Machine-learning estimates, not calculations

orthorhombic LaRh(010)/tetragonal Sn(110) interface; estimated r²SCAN+rVV10; interfacial work of separation: 2.08 J m-2
hexagonal Ta2AlC(0001)/tetragonal Sr2TiO4(001) interface; estimated r²SCAN+rVV10 (remark: this method failed a lab check: work of separation); interfacial work of separation: 1.37 J m-2
tetragonal VNi3(101)/orthorhombic IrSi(011) interface; estimated r²SCAN+rVV10; interfacial work of separation: 4.45 J m-2
tetragonal Mo5Si3(110)/cubic TiNiSn(110) interface; estimated r²SCAN+rVV10 (remark: this method failed a lab check: work of separation); interfacial work of separation: 3.72 J m-2
cubic LaTe(100)/monoclinic Ni3Sn4(001) interface; estimated r²SCAN+rVV10; interfacial work of separation: 1.39 J m-2
Fm-3m ErSb(100) on Pm-3m HoRh(110); estimated r²SCAN+rVV10; interfacial work of separation: 1.76 J m-2
orthorhombic LaOS(110)/orthorhombic K2PtS2(011) interface; estimated r²SCAN+rVV10; interfacial work of separation: 0.89 J m-2
rhombohedral Mo3Te4(01-12)/tetragonal BaTiO3(110) interface; estimated r²SCAN+rVV10 (remark: this method failed a lab check: work of separation); interfacial work of separation: 0.53 J m-2
monoclinic CuAl(001)/cubic BaSnO3(100) interface; estimated r²SCAN+rVV10 (remark: this method failed a lab check: work of separation); interfacial work of separation: 2.59 J m-2
Ca(001) on C-terminated W2C(110); estimated r²SCAN+rVV10 (remark: this method has passed no lab check, and failed one on pairs that react); interfacial work of separation: 2.65 J m-2
Fd-3m C(110) on P21/m ZrSe3(001); estimated r²SCAN+rVV10; interfacial work of separation: 0.41 J m-2
cubic Li(100)/orthorhombic Sr3GeO(100) interface; estimated r²SCAN+rVV10 (remark: this method failed a lab check: work of separation); interfacial work of separation: 0.88 J m-2